Estimates, from a fitted model

# ML-estimated fundamental gap [eV]; ML-estimated volume per atom [Å³]; ML-estimated bulk modulus B [GPa]
La8Cd12Ge17O58: 3.92, 13.65, 110
SrHgSiS4: 3.23, 23.9, 44
Cs4PdSb2Cl12: 1.79, 31.9, 14
CsSnCl1.09Br1.91: 2.10, 37.0, 18
SrLi5MgP3 (strontium lithium magnesium phosphide): 2.11, 17.78, 45
Ta3AsTeO9: 2.71, 14.44, 90
Bi2Co(CO3)4: 3.24, 12.10, 54
Al0.41Cd0.59Sb0.45Te0.55: 1.69, 31.0, 47
KTbGe0.97Si0.03S4: 3.14, 25.2, 29
Mg6Si6O24H12: 7.45, 9.86, 59
SrYAgO3 (strontium yttrium silver oxide): 3.52, 16.22, 100
TiNb2.4V0.6S6 (titanium niobium vanadium sulfide) [P6322, hexagonal]: 0.14, 17.48, 100
V0.2Ru0.8O2 (vanadium ruthenium oxide): 0.37, 10.45, 240
KLi2Sb (potassium lithium antimonide) [Fm-3m, cubic]: 1.53, 24.2, 24
WSe0.8S1.2: 1.89, 18.73, 56
Pb0.94Ca0.06BrF: 4.00, 22.2, 40
Br5Li3Sr: 6.72, 25.4, 24
LuCl2.25Br0.75 [C2/m, monoclinic]: 5.93, 29.9, 21
Y3WCl3O6: 3.67, 14.49, 110
BaCu0.7Sr0.3SO: 1.65, 20.2, 64
InK3P2 (indium potassium phosphide): 1.35, 31.5, 22
CuSc2O4 (copper scandium oxide): 1.93, 11.09, 160
V1.9Ti0.1O3 (vanadium titanium oxide): 0.43, 9.97, 190
Li2Ni3P3HO12: 4.94, 9.95, 90
K2Zn0.85Cd0.15Sn2Se6: 1.95, 29.9, 19
Gd3.35Sc0.65S6: 1.92, 22.0, 80
ordered RbTb4AlTe1.5Se6.5: 1.81, 28.5, 41
Cd2CuWS2O11: 2.99, 13.01, 62
V2Pb4S6O21: 3.06, 13.76, 38
Sr2AuNbO6 (strontium gold niobium oxide): 2.37, 13.44, 140
Li0.94Ag0.06CrSe2 (lithium silver chromium selenide): 0.85, 18.57, 51
K2Rb0.95Cs0.05AlH6: 4.00, 16.02, 22